# Approximate values from a learned model for possibly hypothetical materials (not first-principles results)

| Crystal | Functional | Density [g/cm³] |
|---|---|---|
| Si₀.₅La₀.₄Ti₀.₁O₁.₈ glass | an ML model of a learned potential | 4.20 |
| As₀.₄₅Te₀.₄₄S₀.₁₁ glass | an ML model of a learned potential | 5.00 |
| amorphous Al56Si23Sr21 oxide | an ML model of a learned potential | 3.09 |
| Sb₀.₁₉Se₀.₂₉S₀.₅₂ glass | an ML model of a learned potential | 3.69 |
| Ge₀.₄₇Se₀.₅₃ glass | an ML model of a learned potential | 4.60 |
| Ga₀.₁₂Si₀.₀₇Te₀.₀₈Se₀.₇₃ glass | an ML model of a learned potential | 4.21 |
| amorphous Al44La37Si13Ta6 oxide | an ML model of a learned potential | 4.68 |
| As₀.₂₆Se₀.₃₅S₀.₃₉ glass | an ML model of a learned potential | 3.40 |
| Si₀.₈₆Mg₀.₁₄O₁.₈₆ glass | an ML model of a learned potential | 2.26 |
| amorphous Se75Al25 oxide | an ML model of a learned potential | 3.44 |
| silicon titanium oxynitride glass (Ti/(Si+Ti) = 0.07, N/(N+O) = 0.12) | an ML model of a learned potential | 2.35 |
| amorphous Sb16Ge16Se68 | an ML model of a learned potential | 4.49 |
| amorphous Mg48As39La7Ta6 oxide | an ML model of a learned potential | 4.19 |
| amorphous Si77Ti23 oxide | an ML model of a learned potential | 2.41 |
| Ge₀.₅₅Si₀.₁₁Sb₀.₁₄Te₀.₂ glass | an ML model of a learned potential | 5.02 |
| Ge₀.₅₉Sb₀.₁₁Se₀.₃ glass | an ML model of a learned potential | 4.91 |